Estimates, from a fitted model

# ML-estimated heat conductivity [W/(m K)]; ML-estimated volume per atom [Å³]; ML-estimated formation energy [eV/atom]; ML-estimated polycrystalline shear modulus [gigapascals]; ML-estimated bulk modulus [gigapascals]
Ge₀.₇Pt₀.₃: 15.6 17.4 -0.34 51 140
Si₂B₂O₇ [#12]: 10.5 10.6 -2.9 69 100
CeFe2B2: 19.2 12.6 -0.43 75 130
VCrFe₂Rh: 13.3 12.6 -0.16 90 190
EuCrS₃: 1.97 19.0 -1.5 43.8 90
ScMnSb: 6.2 19.8 -0.68 45.4 71
SiAg₃P₇: 1.60 19.0 -0.13 36.9 72
Y₃Bi₅O₁₂: 1.80 16.0 -2.3 42.2 75